Surrogate-model predictions

monoclinic HfO2, K occupying one Hf site in the first coordination shell of Br on the O sublattice by ML-predicted HSE06 (remark: shallow levels aren't counted) → thermodynamic +3/+2 level above the valence band 0.5 eV